tetragonal Ca5Pd2Au (I4/mcm) by ML-r2SCAN meta-GGA -> bulk modulus 41.4 GPa
V(110) grown on Cu2O(110), coincidence cell 2 by ML-r2SCAN+rVV10 (remark: this method failed a lab check) -> work of separation 4.35 J/m²
cubic Nb3Fe3B (Fd-3m) by ML-r2SCAN meta-GGA -> bulk modulus 190 GPa
trigonal ScInO4 (P-31m) by ML-r2SCAN+U -> predicted band gap 2.68 eV
InGaP (56.25% In)/Ge heterojunction, strained to Si0.75Ge0.25 (001) by ML-HSE06 with spin–orbit coupling (remark: this method failed a lab check) -> hole barrier from the first layer into the second -0.96 eV
Hf0.7W0.16Ba0.14O2.02 glass by ML-r2SCAN meta-GGA (remark: a learned potential made the glass) -> static dielectric constant 15.9
LaCuOS(001)/AgCu2PS4(010) by ML-r2SCAN+rVV10 with HSE06 band edges -> valence offset (film less substrate) 0.91 eV
trigonal ZrMoC (P3m1) by ML-r2SCAN, quasi-harmonic to first order -> mean linear thermal expansion at 300 K by r2SCAN 5.0 10⁻⁶/K